Crystal & Space group & System & Functional & Remark & Result \\
\hline
tetragonal Y$_{2}$MgSiC & P4/mmm & - & ML-r²SCAN & - & Poisson ratio (ν) 0.171 \\
Co7C2N & P-1 & - & ML-r²SCAN & - & Young modulus 238 GPa \\
monoclinic Sr$_{2}$Nb$_{4}$SnPdAu$_{5}$ & Cm & - & ML-r2SCAN+rVV10 & - & predicted E$_{g}$ (with SOC) 0.00 eV \\
triclinic Ca$_{7}$CdSi$_{4}$O$_{16}$ & P-1 & - & ML-r²SCAN & - & DOS effective mass m*$_{DOS}$ (holes) 6.9 m_0 \\
rhombohedral RbKPb$_{2}$Cl$_{6}$ & R3 & - & ML-r2SCAN+rVV10 shifted to the HSE06 gap & - & optical birefringence (λ → ∞) 0.0200 \\
monoclinic Cu$_{3}$Al$_{4}$SbSe$_{6}$ & Cm & at 300 K & ML-r2SCAN+rVV10 & - & Λ$_{median}$ of heat-carrying phonons 127 nm \\
orthorhombic Y$_{2}$CrN$_{4}$ & Pnma & - & ML-r2SCAN shifted to the HSE06 gap & - & Δn at 589 nm 0.118 \\
Ti6CO2 & Pnnm & - & ML-r²SCAN & - & Fermi-level density of states 0.62 per eV per atom \\
monoclinic Cu$_{4}$Au$_{2}$Ge$_{7}$ & C2/m & - & ML-r²SCAN & - & spectral extent of optical hyperbolicity 0.000 eV \\
ZnPbO3 & R-3 & Zn vacancy, in the growth that favours it most & ML-r2SCAN with HSE06 band edges & further charges may be stable & defect formation energy ΔH$_{D}$,q (q = +2, E$_{F}$ = E$_{V}$) 1.82 eV \\
Y4SnPSe2 & P2/m & - & ML-r2SCAN+rVV10 & - & universal anisotropy index (5G_V/G$_{R}$ + K$_{V}$/K$_{R}$ − 6) 0.78 \\
orthorhombic BaReSiAs$_{4}$ & Cmce & - & ML-r2SCAN+rVV10 & - & volume-specific absorption cross-section σ$_{abs}$/V of a small sphere in H₂O (700–1350 nm) 5.15 μm²/μm³ \\